Output of a DFT surrogate for materials that may not exist:

Crystal, Symmetry, Case, Functional, Result
La2PdZn4Ga3, P-4m2, (001) surface, ML-RPBE, adsorption energy of OH by RPBE -1.43 eV
(001) PdSc₄C₂ surface, "Cm, no. 8", -, ML-RPBE, adsorption energy of C by RPBE 1.87 eV